Properties predicted by machine learning for known or invented materials (not simulated directly).

Q: What does ML-r2SCAN give for Y2CoIr4Ru9 (C2/m)?
A: The modulus of rigidity is 99 GPa.

Task: estimate the ML-r2SCAN result for orthorhombic hafnium iridium silicide (Hf2Ir5Si3) (Cmc2_1, No. 36).
Answer: electron-phonon resistivity at 300 K 123 uOhm cm

Q: What does ML-r2SCAN give for a (10-2)-oriented monoclinic AuGeN surface (P2_1/m, No. 11)?
A: The electron work function is 4.99 eV.

Task: estimate the ML-r²SCAN+rVV10 result for non-crystalline Zr0.55Si0.41Hf0.04O2 (remark: a learned potential made the glass).
Answer: modulus of elasticity in tension 100 GPa

Task: estimate the ML-r²SCAN with HSE06 band edges result for a substitutional gadolinium impurity at the calcium site in orthorhombic Ca2BiO2(AsO4) (Cmc2_1, No. 36) (defect formation energy minimized over growth conditions) (remark: further charges may be stable).
Answer: defect formation enthalpy with the Fermi energy at midgap 0.08 eV

Task: estimate the ML-r²SCAN+rVV10 result for the (10-1) surface of monoclinic sodium copper aluminum telluride (NaCuAl2Te4) (C2, No. 5).
Answer: γ_surf 0.41 J m-2

Q: What does ML-r2SCAN give for orthorhombic Ag-Zn-In compound Ag6ZnIn5 (Cmmm, No. 65)?
A: The plasma frequency is 7.74 eV.

Task: estimate the ML-r2SCAN result for the (11-21) surface of trigonal manganese indium oxide (Mn6In2O9) (P-31m, No. 162).
Answer: γ_surf 0.95 J m-2